Approximate values from a learned model for known or invented materials.

Q: What does ML-r²SCAN give for KAu2Ga2 (I4/mmm)?
A: The ωp,max is 6.7 eV.